# A fitted model's guesses for possibly hypothetical materials (not calculations)

formula & symmetry & case & method & remark & result \\
\hline
C₁₃H₁₄N₆O₆(01-1) slab & #2 & - & ML-DFT-r2SCAN & - & specific surface energy 0.1 J m-2 \\
Hg₃Te₈Tl₁₆ & #160 & - & ML-r2SCAN+rVV10 & - & E_form -0.2 eV/atom \\
ordered In₀.₅Sc₀.₅N & #26 & - & ML-DFT-r2SCAN & - & static relative permittivity 12 \\
Cs2KMn3Br9 & R-3m & - & ML-r2SCAN+U+rVV10 & - & estimated band gap Eg 3.9 eV \\
crystalline Ta₃HfN₄ deposited on ZrO₂, interfacial oxygen 2 nm⁻² & - & - & ML-DFT-r2SCAN & a learned potential made the glass & unrelaxed work of adhesion 3.4 J m-2 \\
monolayer α-In₂Se₃ (tetrahedral In down)/Cu(100) & - & - & ML-r2SCAN+rVV10 & - & rigid work of separation 0.9 J m-2 \\
Ir₇Y(111) slab & #225 & - & ML-DFT-r2SCAN & - & ΔE_ads(NH₃) at the r²SCAN level -1.3 eV \\
C₄NNbTi₄(110) slab & #12 & - & ML-DFT-PBEsol & - & specific surface energy 3.0 J m-2 \\
Sb₃SiTe₂ & #15 & neutral vacant tellurium site (Va_Te), Te-rich & ML-r2SCAN+rVV10 & - & energy of formation 0.9 eV \\
NiZr3Te6 & P-31c & Ni and Zr on each other's sites, charge: 0 & ML-DFT-r2SCAN & - & antisite pair formation energy (nearby sites) 2.0 eV \\
AlBaLiTe₃ & #63 & neutral vacant tellurium site (Va_Te), Te-rich & ML-r2SCAN+rVV10 & - & energy of formation 2.3 eV \\
Gd5Y11O24 & P1 & - & ML-DFT-HSE06 & - & estimated band gap Eg 5.5 eV \\
YAl3C3 & P63/mmc & (10-12) surface, from the bulk band edges & ML-DFT-r2SCAN & - & VBM depth below vacuum 4.1 eV \\
Bi₂O₁₀S₃(110) slab & #15 & - & an ML model of the study of adsorption in HSE06+D4 (starting from r2SCAN+rVV10's structures) & - & hydrogen adsorption energy E_ads at the HSE06-D4 level 0.7 eV \\
interface between Pd(111) and rutile-type SnO₂(110) & - & - & ML-r2SCAN+rVV10 with HSE06 band edges & - & n-type barrier height 0.2 eV \\
CuGe₆Na(103) slab & #2 & - & ML-r2SCAN+rVV10 & - & specific surface energy 0.9 J m-2 \\
largely disordered HfLu deposited on SiO₂ & - & - & ML-DFT-r2SCAN & a learned potential made the glass & unrelaxed work of adhesion 4.0 J m-2 \\
Ge₁₂Li₁₂Ni₃O₃₇Zn & #2 & - & ML-DFT-r2SCAN & - & B0 118 GPa \\
In0.75Ga0.25As0.75Sb0.25/In0.1875Al0.8125As0.6875Sb0.3125 on GaSb(001) & - & - & ML-HSE06 + spin-orbit coupling & this method failed a lab check & ΔEc (In₀.₁₈₇₅Al₀.₈₁₂₅As₀.₆₈₇₅Sb₀.₃₁₂₅ relative to In₀.₇₅Ga₀.₂₅As₀.₇₅Sb₀.₂₅) 1.0 eV \\
amorphous Si43Al29Y28 oxide & - & - & ML-r2SCAN with HSE06's shift & a learned potential made the glass; this method failed a lab check & estimated Tauc gap 6.4 eV \\
Pt2Ga3 on GaN(000-1) & - & - & ML-r2SCAN with HSE06 band edges & this method failed a lab check & n-type barrier height 1.2 eV \\
Ca5Si2O8(SO4) & Pnma & (021) surface & ML-DFT-r2SCAN & - & VBM depth below vacuum 5.1 eV \\
LuNbO4 & C2/c & interstitial H & an ML model of the study of a defect (r2SCAN, against HSE06's band edges, with one trapped carrier's self-interaction removed) & further charges may be stable & mid-gap defect formation energy in the most favourable chemical-potential limit 0.8 eV \\
CdBe3Te4 & P-43m & - & ML-r2SCAN+rVV10 & - & average electron effective mass 0.4 m_0 \\